In place of calculations or measurements, all entries below give a machine-learned model's estimate of what the named method would yield. Some random noise has been added.

The table lists the estimated r²SCAN+rVV10 separation energy per unit area (after relaxation, impurity kept on the side that minimizes the energy) for a layer of Cu(001) on a substrate of C-ended WC(0001) (tungsten carbide type) with Cl at an areal density of 2.9 nm^-2 sandwiched between them (remark: this method has passed no lab check, and failed one on pairs that react) as about 2.9 J/m^2.
If you need the binding energy (positive if they attract) (between neutral defects) for the Sc_i-Pt_i complex in zinc-blende Si0.5Ge0.5 (compositionally ordered alloy), estimated HSE06 hybrid DFT gives 1.10 eV.
Entry for B substituting for Si at the plane of contact between Ru (hcp) and Si(111) (remark: an idealized interface): estimated r2SCAN meta-GGA segregation energy (minimum dopant energy over interface sites minus its energy within the semiconductor) = -0.3 eV.
For Ta at an interstitial site at the interface of Ru (hcp) on Ge(001) (remark: an idealized interface), the estimated r2SCAN meta-GGA interface segregation energy (lowest-energy interface site minus semiconductor bulk site) is about -2.41 eV.
For an iron–zinc defect pair (Fe_i–Zn_i) in zincblende Si0.5Ge0.5 (ordered alloy structure), the binding energy of the complex (neutral pair from neutral constituents, positive = bound) at the estimated HSE06 hybrid DFT level of theory is about 1.1 eV.
Entry for the Pd_Ga-Na_Ga associate in zinc-blende GaAs: estimated HSE06 hybrid DFT binding energy (neutral pair from neutral constituents, positive = bound) = 0.3 eV.
For the Co(0001)/ScPO<sub>4</sub>(100) (zircon type) junction incorporating 10.5 atoms/nm² of F (remark: this method failed a lab check: a work of adhesion's change between two substrates), the interfacial work of separation at the estimated r²SCAN+rVV10 level of theory is 0.5 J/m^2.
The relaxed separation energy per unit area that estimated r2SCAN meta-GGA assigns to the Ce(111)/ZrC(001) (rock salt type) stack with an amount of N equivalent to 0.83 ML between the layers (remark: not checked against measurements) is 1.4 J/m^2.
Method: estimated r2SCAN meta-GGA; property: interface segregation energy (lowest-energy interface site minus semiconductor bulk site); structure: N on the Si sublattice sitting between the a-Y<sub>2</sub>O<sub>3</sub> film and the SiGe(001) surface (remark: an idealized interface; a learned potential made the glass); value: -1.73 eV.
For the relaxed separation work (lower of the values for leaving the impurity on the film or on the substrate) for an overlayer of Os(0001) on W-ended WC(0001) (tungsten carbide type) with 6.8 atoms/nm² of O at the buried interface (remark: not checked against measurements), the estimated r2SCAN meta-GGA value is 1.8 J/m^2.
For the binding energy Eb (positive = bound) for neutral pair from neutral constituents of the (Ni(i)–Zn(i)) defect complex in hafnon (hafnium silicate), estimated HSE06 hybrid DFT yields 0.7 eV.
For the Cd/SiGe(001) heterointerface hosting interstitial Nb (remark: an idealized interface), the best-site segregation energy at the estimated r2SCAN meta-GGA level of theory is -0.38 eV.
Checked the estimated HSE06 hybrid DFT interstitial trapping energy (energy before capture minus energy after, neutral charge states throughout) for interstitial Ru held at the Al3V cluster in diamond cubic silicon and got 3.1 eV.
